Neither calculated nor measured, every value below is a machine-learned model's estimate of what the named method would find. Some random noise has been added.

Using surrogate HSE06, we find that the binding energy (positive if they attract) (between neutral defects) for the Pd-Te pair (Pd_i–Te_O) in m-HfO2 is 1.06 eV.
For Ru on Ga's site next to interstitial vanadium in zinc-blende GaP (F-43m), the binding energy E<sub>b</sub> for neutral pair from neutral constituents (energy released on pairing) expected from surrogate HSE06 is about 1.77 eV.
System: a P–C defect pair (P_O–C_O) in wurtzite ZnO; functional: surrogate HSE06; pairing energy for neutral defects (positive = bound): 1.8 eV.
Using surrogate HSE06, we find that the pairing energy (isolated neutral defects minus neutral pair, positive if bound) for the nearest-neighbour configuration of a single Cl adatom and C at a site normally held by Mo in ML molybdenum ditelluride is 1.1 eV.
Surrogate HSE06 puts the binding energy of the complex (neutral pair from neutral constituents, positive if bound) for Zr on La's site next to interstitial H in rhombohedral LaAlO3 (R-3c) at 1.8 eV.
With surrogate HSE06, the E_b (neutral defects, positive = bound) for Te at the O position adjacent to a native O interstitial in wurtzite BeO is about 1.1 eV.
For a system consisting of a P dopant on a C site next to a Te dopant on a C site in 3C-carborundum, the surrogate HSE06 binding energy (positive if they attract) (between neutral defects) is about 0.5 eV.
With the surrogate HSE06 functional, the pair binding energy (neutral charge states, negative if unbound) for P substituting for Mo in the first coordination shell of one P atom in place of a host Mo atom in ML molybdenum ditelluride works out to about 0.6 eV.
We report the surrogate HSE06 E_bind (neutral pair from neutral constituents, energy cost of separating the pair) for a complex of oxygen-site nitrogen and yttrium-site tin in C-type Y2O3 as 3.99 eV.
[surrogate HSE06] The pairing energy (positive if bound) for neutral pair from neutral constituents for a nearest-neighbor Au(Si)–O(i) pair in alpha-quartz SiO2 (P3221) is 1.8 eV.
Note on P on Al's site next to Si on O's site in α-Al2O3 (R-3c): binding energy (positive if they attract) (between neutral defects) with surrogate HSE06 is 5.5 eV.
This section concerns one C atom in place of a host S atom paired with one Ag atom adsorbed on the sheet at nearest-neighbour distance in ML tungsten disulfide, whose binding energy (neutral pair relative to its separate neutral parts, positive if bound) in surrogate HSE06 is 3.03 eV.
What does surrogate HSE06 give for the binding energy (positive if they attract) (between neutral defects) of Bi incorporated on the Sr sublattice adjacent to Nb incorporated on the Sr sublattice in tetragonal strontium titanium trioxide (I4/mcm)? -0.08 eV.
